ML-r²SCAN+rVV10 gives trigonal Ag3TlS2(01-12) (P-3m1) an ionization potential (IP) of 5.19 eV.

ML-r²SCAN+rVV10 gives amorphous Ti73Ta27 oxynitride with 59% N (remark: a learned potential made the glass) an E_form of -2.16 eV per atom.